3C-Ag, single germanium impurity atom by ML-r²SCAN → heat of solution from its element 0.46 eV